ML estimates for materials that may not exist:

ML-HSE run on ZrLaCuS4 in C2/m finished: predicted band gap = 1.1 eV
ML-r²SCAN run on MoY6O12 in R-3 finished: electronic contribution to the dielectric constant = 4.5